Sr3BiPo [Cmce, no. 64] by ML-r2SCAN+rVV10 => B0 27.9 GPa
scandium sulfide (ScS3) [Cmcm, no. 63] by ML-r2SCAN+D4 => B0 51.6 GPa
calcium palladium germanide (Ca2PdGe3) [Pmmn, no. 59] by ML-r2SCAN meta-GGA => B0 64 GPa
thulium nickel boride (Tm2Ni3B6) [Cmmm, no. 65] by ML-r2SCAN meta-GGA => B0 204 GPa
Mg2ZrPd [P4mm] by ML-r2SCAN meta-GGA => B0 73 GPa
Li4Sc2Ti5Nb4O25 [P1, no. 1] by ML-r2SCAN meta-GGA => B0 140 GPa
sodium copper scandium chloride (NaCuScCl5) [C2/c, no. 15] by ML-r2SCAN meta-GGA => B0 22.8 GPa
Mg2RhPo3 [Fdd2] by ML-r2SCAN meta-GGA => B0 42.7 GPa
Sc6SiP2S3 [C2/m, no. 12] by ML-r2SCAN meta-GGA => B0 97 GPa
Sc7Zn2In2Ag10 intermetallic [R-3m, no. 166] by ML-r2SCAN meta-GGA => B0 91 GPa
samarium osmium oxide (Sm3OsO7) [Cmcm, no. 63] by ML-r2SCAN meta-GGA => B0 154 GPa
Cs7KZr4Ti6Sn6O35Te [P1, no. 1] by ML-r2SCAN meta-GGA => B0 48.0 GPa
Gd3Si3Ni2Ir4 [P-6m2, no. 187] by ML-r2SCAN meta-GGA => B0 175 GPa
Y6Ni23 intermetallic [Fm-3m, no. 225] by ML-r2SCAN meta-GGA => B0 146 GPa
lithium magnesium aluminum selenide (LiMg2AlSe4) [I-42m, no. 121] by ML-r2SCAN meta-GGA => B0 45.2 GPa
platinum gallium boride (Pt3GaB) [Cmcm, no. 63] by ML-r2SCAN meta-GGA => B0 206 GPa
strontium platinum gallium boride (Sr2Pt6GaB) [R-3m, no. 166] by ML-r2SCAN meta-GGA => B0 135 GPa
V2W2Zn intermetallic [I4/mmm, no. 139] by ML-r2SCAN meta-GGA => B0 208 GPa
actinium vanadium sulfide (Ac3VS7) [P6_3, no. 173] by ML-r2SCAN meta-GGA => B0 51.7 GPa
Se20H18I4N4O2 [R-3] by ML-r2SCAN+rVV10 => B0 15.1 GPa
Ca5Ti(PO4)6 [P1] by ML-r2SCAN+U => B0 76 GPa
Y6CTe3S2 [C2/m, no. 12] by ML-r2SCAN meta-GGA => B0 79 GPa
NaLuP2S6 [C2, no. 5] by ML-r2SCAN+rVV10 => B0 23.6 GPa
Tl2CaPaS4 [P2/m] by ML-r2SCAN+rVV10 => B0 47.5 GPa